Surrogate-model predictions

We ran ML-r²SCAN+rVV10 on amorphous Sb50Y15Se35 (remark: a learned potential made the glass) and found that its formation energy relative to the pure elements is -0.50 eV/atom.

We ran ML-r²SCAN+rVV10 on amorphous In55Sn34Fe11 oxide (remark: a learned potential made the glass) and found that its formation energy relative to the pure elements is -1.80 eV/atom.

When amorphous hafnium-tellurium-selenium (38 at.% Hf, 48 at.% Te and 14 at.% Se) is calculated with ML-r²SCAN+rVV10 (remark: a learned potential made the glass), the formation energy relative to the pure elements is -0.79 eV/atom.

We ran ML-r²SCAN+rVV10 on amorphous Si89Mo11 oxynitride with 76% N (remark: a learned potential made the glass) and found that its formation energy relative to the pure elements is -1.42 eV/atom.